Machine-learning estimates, not calculations

{"formula": "wurtzite ZnO", "case": "empty O lattice site with a single Re atom replacing Zn as its nearest neighbour", "xc": "ML-predicted HSE06", "binding energy of the pair in charge state +4 [eV]": -1.65}
{"formula": "C", "sg": "Fd-3m", "case": "Br_C-N_i pair", "xc": "ML-HSE06", "complex binding energy with E_F at the conduction band's bottom [eV]": 1.38}
{"formula": "HfZrO4", "sg": "Pc", "case": "Al at a site normally held by Zr next to the Mn_i defect, an ordered alloy", "xc": "ML-estimated HSE06", "reaction energy gain for Al_Zr(0) + Mn_i(+5) → Al_Zr–Mn_i(+5) [eV]": 2.02}
{"formula": "β-Si3N4", "case": "complex of calcium replacing a silicon atom and a chromium atom at an interstitial site", "xc": "surrogate HSE06", "energy lowering upon pairing, Ca_Si(-2) + Cr_i(0) → Ca_Si–Cr_i(-2) [eV]": 0.64}
{"formula": "diamond cubic Si", "sg": "Fd-3m, no. 227", "case": "complex of interstitial H and interstitial vanadium", "xc": "surrogate HSE", "binding energy (E_F at midgap, positive if bound) [eV]": 1.48}
{"formula": "m-HfO2", "case": "Al_Hf substitutional defect paired with the Na_i defect at nearest-neighbour distance", "xc": "ML-HSE06", "binding energy (positive if they attract) (Fermi level at the conduction band's bottom) [eV]": 0.71}
{"formula": "rock-salt MgO", "case": "1NN complex of an interstitial Cl atom with one Li atom in place of a host Mg atom", "xc": "ML-predicted HSE06", "energy gain upon Li_Mg(-1) + Cl_i(0) → Li_Mg–Cl_i(-1) [eV]": 0.58}
{"formula": "4H-silicon carbide", "sg": "P63mc, hexagonal", "case": "Be atom occupying a C lattice site complexed with a vanadium atom occupying a Si lattice site", "xc": "estimated hybrid DFT (HSE06)", "binding energy (isolated defects minus complex) for Be_C′ + vanadium_Si^× → (Be_C-vanadium_Si)′ [eV]": 1.69}
{"formula": "CuAu-type InGaAs2", "case": "Ba on Ga's site next to Mg on Ga's site, an ordered alloy", "xc": "ML-HSE06", "binding energy (positive if they attract) (Ba_Ga(0) + Mg_Ga(-1) → Ba_Ga–Mg_Ga(-1)) [eV]": 0.12}
{"formula": "3C-GaP", "case": "S at a site normally held by P and Cl at an interstitial site side by side", "xc": "ML-predicted HSE06", "binding energy associated with S_P(+1) + Cl_i(-1) → S_P–Cl_i(0) [eV]": 0.69}
{"formula": "wurtzite GaN", "sg": "P63mc", "case": "Be on Ga's site next to interstitial H", "xc": "ML-estimated HSE06", "binding energy evaluated at the conduction band's bottom [eV]": 0.91}
{"formula": "β-Ga2O3", "case": "Cl interstitial beside an As atom occupying a Ga site", "xc": "surrogate HSE06", "energy gain upon As_Ga(+2) + Cl_i(+1) → As_Ga–Cl_i(+3) [eV]": -0.69}